ML-r2SCAN gives HgMg$_2$As$_2$ (space group #156) (at 300 K) a lattice contribution to thermal conductivity in the isotopically pure limit of 0.98 W m-1 K-1.
ML-r2SCAN+U gives CoSr$_2$Si$_2$O$_7$ (space group #113) (at 300 K) a lattice contribution to thermal conductivity in the isotopically pure limit of 2.12 W m-1 K-1.
ML-r2SCAN gives Sn$_2$TiTa$_2$Lu$_2$O$_{14}$ (space group #40) a Tr(κ$_L$)/3 of the isotopically pure material at 300 K (BTE, r2SCAN functional) of 3.5 W m-1 K-1.
ML-r2SCAN predicts that AlSbO4 (space group I41md) (temperature: 300) has a Tr(κ$_L$)/3 of the isotopically pure material at 300 K (BTE, r2SCAN functional) of 31.4 W m-1 K-1.
ML-r2SCAN predicts that ordered CuIn$_{0.5}$Al$_{0.5}$S$_2$ (space group #121) has a Tr(κ$_L$)/3 of the isotopically pure material at 300 K (BTE, r2SCAN functional) of 6.9 W m-1 K-1.
ML-r2SCAN gives RbH2AsO3Se (space group Cm) (temperature: 300) a Tr(κ$_L$)/3 of the isotopically pure material at 300 K (BTE, r2SCAN functional) of 1.04 W m-1 K-1.
ML-r2SCAN gives MnSn$_7$O$_{16}$ (space group #71) a Tr(κ$_L$)/3 of the isotopically pure material at 300 K (BTE, r2SCAN functional) of 31.6 W m-1 K-1.
ML-r2SCAN+rVV10 gives ordered GaSb$_{0.5}$P$_{0.5}$ (space group #122) a Tr(κ$_L$)/3 of the isotopically pure material at 300 K (BTE, r2SCAN functional) of 29.3 W m-1 K-1.